Estimates, from a fitted model

# ML-estimated lattice constant c [Å]; ML-estimated Debye temperature [K]; ML-estimated volume modulus [GPa]; ML-estimated melting point [kelvins]; ML-estimated room-temperature thermal conductivity [W/(m K)]
Mg-Ti compound Mg$_{0.1}$Ti$_{0.9}$ (P6$_{3}$/mmc, #194) = 4.415 410 94 1600 10.3
hexagonal Si6 Sm1 Sn6 (P6/mmm) = 12.82 290 70 920 16.2
Eu$_{1.8}$Nd$_{0.2}$TeO$_{2}$ (I4/mmm, #139) = 12.02 250 78 1900 2.69
LaRhSi (I41md) = 9.69 220 108 1700 7.4
rubidium erbium telluride RbErTe$_{2}$ (R-3m, #166) = 26.29 180 30.4 1600 1.61
cesium nitride CsN (I4$_{1}$/acd, #142) = 12.58 120 14.2 650 1.17
Cs5Sn6AgSe27 (P31c) = 9.62 140 16.4 790 0.458
Ba(ZnN)$_{2}$ (P-3m1, #164) = 6.31 380 95 1500 3.84
NaLuF4 (I41/a) = 9.93 340 75 1200 3.98
Ce12SbPt7 (I4/mcm) = 8.36 170 66 1500 0.90
CoBH$_{4}$ClO$_{4}$ (P4/n, #85) = 6.70 420 38.8 710 2.80
Ga-Fe-Cu compound Ga$_{7}$FeCu$_{2}$ (P4/mnc, #128) = 7.74 350 97 790 20.6
indium cobalt oxide InCoO$_{3}$ (P4mm, #99) = 8.96 440 186 1700 8.4
CuFMoYb (P4/nmm, #129) = 9.33 270 103 1400 4.10
Ca$_{2}$Sm$_{3}$Sb$_{3}$S$_{14}$ (R-3m, #166) = 16.59 270 51 1200 0.85
hexagonal Ag3 Se7 Si2 Tb1 (P6_3/mcm) = 10.13 190 45.9 1100 0.361
Ba3ZnCoO6 (R-3c) = 12.25 310 103 1500 1.27
Zr-Mn-Ga compound Zr(MnGa)$_{6}$ (P6/mmm, #191) = 5.92 420 115 1400 7.8
samarium silver germanide SmAgGe (P-62m, #189) = 3.997 300 89 1700 1.94
nickel cobalt iron germanide Ni$_{2.68}$Co$_{0.01}$Fe$_{0.62}$Ge (P6$_{3}$/mmc, #194) = 6.59 400 179 1300 13.2
aluminum palladium antimonide AlPd$_{5}$Sb (P4/mmm, #123) = 7.17 320 152 1500 36.6
Dy$_{2}$NiAl$_{4}$Ge$_{1.84}$Sn$_{0.16}$ (I4/mmm, #139) = 20.99 320 91 1400 18.7
Lu-Fe-Pb compound Lu$_{12}$Fe$_{2.4}$Pb$_{2.6}$ (I4/mmm, #139) = 7.66 190 65 1500 1.12
gadolinium ruthenium sulfide Gd$_{26}$Ru$_{8}$S$_{9}$ (P4/mbm, #127) = 6.70 200 72 1500 1.95
Ba$_{2}$CCl$_{2}$O$_{3}$ (P4/mbm, #127) = 7.53 240 40.0 1200 1.64
Gd$_{2}$SiI$_{2}$ (R-3m, #166) = 22.06 170 26.5 1400 1.43
Si2Ge3As6O25 (P-31c) = 10.55 460 66 1200 6.1
AgNSn (P-62m, #189) = 7.60 220 69 870 3.57
iron cobalt silicide Fe$_{4.5}$Co$_{0.5}$Si$_{3}$ (P6$_{3}$/mcm, #193) = 6.05 510 195 1500 3.72
Ti3Al0.98Cr0.02C2 (P63/mmc) = 19.13 750 164 2400 30.0
cadmium nickel sulfide Cd$_{0.93}$Ni$_{0.07}$S (P6$_{3}$mc, #186) = 8.91 220 60 1500 4.47
Mn2.64Co0.36TeO6 (R-3) = 12.59 440 137 1600 3.07